a-La-W-O (cation ratio La:W = 71:29) was studied in ML-DFT-r2SCAN (remark: a learned potential made the glass), where its total dielectric constant (electronic + ionic) equals 20.5.

Within ML-DFT-r2SCAN, amorphous Zn36In31Mg17Sn16 oxide (remark: a learned potential made the glass) is found to have a total dielectric constant (electronic + ionic) of 14.2.

Within ML-DFT-r2SCAN, a-(Ti₀.₇₅Zr₀.₂₅)O₂ (remark: a learned potential made the glass) is found to have a total dielectric constant (electronic + ionic) of 29.6.

Within ML-DFT-r2SCAN, amorphous Si49Al21Ge18La12 oxide (remark: a learned potential made the glass) is found to have a total dielectric constant (electronic + ionic) of 7.03.

Within ML-DFT-r2SCAN, a-Si-Al-Zr-O (cation ratio Si:Al:Zr = 73:18:9) (remark: a learned potential made the glass) is found to have a total dielectric constant (electronic + ionic) of 4.98.

Within ML-DFT-r2SCAN, amorphous silicon-selenium-sulfur (7 at.% Si, 31 at.% Se and 62 at.% S) (remark: a learned potential made the glass) is found to have a total dielectric constant (electronic + ionic) of 5.33.

Within ML-DFT-r2SCAN, amorphous Si88Zn12 oxynitride with 66% N (remark: a learned potential made the glass) is found to have a total dielectric constant (electronic + ionic) of 7.8.

Within ML-DFT-r2SCAN, amorphous germanium-boron-selenium-sulfur (17 at.% Ge, 46 at.% B, 16 at.% Se and 21 at.% S) (remark: a learned potential made the glass) is found to have a total dielectric constant (electronic + ionic) of 11.8.

amorphous arsenic-antimony-selenium-sulfur (28 at.% As, 25 at.% Sb, 28 at.% Se and 19 at.% S) was studied in ML-DFT-r2SCAN (remark: a learned potential made the glass), where its total dielectric constant (electronic + ionic) equals 18.7.

Within ML-DFT-r2SCAN, a-Al-Nb-Bi-O (cation ratio Al:Nb:Bi = 61:22:17) (remark: a learned potential made the glass) is found to have a total dielectric constant (electronic + ionic) of 14.8.

amorphous Si oxynitride with 33% N was studied in ML-DFT-r2SCAN (remark: a learned potential made the glass), where its total dielectric constant (electronic + ionic) equals 5.28.

Within ML-DFT-r2SCAN, a-Al₂₄.₈Zr₁₈O₂₅.₂N₃₂ (remark: a learned potential made the glass) is found to have a total dielectric constant (electronic + ionic) of 17.9.

Within ML-DFT-r2SCAN, a-B-P-Ba-O (cation ratio B:P:Ba = 66:21:13) (remark: a learned potential made the glass) is found to have a total dielectric constant (electronic + ionic) of 5.57.

a-Si₃₀.₂Zr₆.₆O₄₂.₃N₂₀.₉ was studied in ML-DFT-r2SCAN (remark: a learned potential made the glass), where its total dielectric constant (electronic + ionic) equals 7.6.

a-Hf₁₇.₈Al₁₂.₉Y₆.₂La₄.₆O₃₃.₄N₂₅.₂ was studied in ML-DFT-r2SCAN (remark: a learned potential made the glass), where its total dielectric constant (electronic + ionic) equals 19.2.

Within ML-DFT-r2SCAN, a-Zn-Sn-Ga-In-O (cation ratio Zn:Sn:Ga:In = 53:23:13:11) (remark: a learned potential made the glass) is found to have a total dielectric constant (electronic + ionic) of 14.1.

Within ML-DFT-r2SCAN, amorphous Ta60C40 at 2.342 g/cm³ (remark: a learned potential made the glass) is found to have a total dielectric constant (electronic + ionic) of 16.7.

Within ML-DFT-r2SCAN, amorphous Si29Al26Ti24Hf21 oxide (remark: a learned potential made the glass) is found to have a total dielectric constant (electronic + ionic) of 11.0.

Within ML-DFT-r2SCAN, a-Al-Ba-Hf-Sr-O (cation ratio Al:Ba:Hf:Sr = 47:28:15:10) (remark: a learned potential made the glass) is found to have a total dielectric constant (electronic + ionic) of 11.9.

Within ML-DFT-r2SCAN, amorphous In32Co26Si21Ti21 oxide (remark: a learned potential made the glass) is found to have a total dielectric constant (electronic + ionic) of 13.7.

a-Zn-Ge-Sn-Si-O (cation ratio Zn:Ge:Sn:Si = 40:27:22:11) was studied in ML-DFT-r2SCAN (remark: a learned potential made the glass), where its total dielectric constant (electronic + ionic) equals 10.9.

a-B₀.₅C₀.₁₃N₀.₃₇:H (46 at.% H, 1.651 g/cc) was studied in ML-DFT-r2SCAN (remark: a learned potential made the glass), where its total dielectric constant (electronic + ionic) equals 4.65.

Within ML-DFT-r2SCAN, a-Hf25.7Zr6Si1.7O66.7 (remark: a learned potential made the glass) is found to have a total dielectric constant (electronic + ionic) of 19.2.

Within ML-DFT-r2SCAN, amorphous Zr/B-doped SiO₂ (9 cation % Zr and 6 cation % B) (remark: a learned potential made the glass) is found to have a total dielectric constant (electronic + ionic) of 4.38.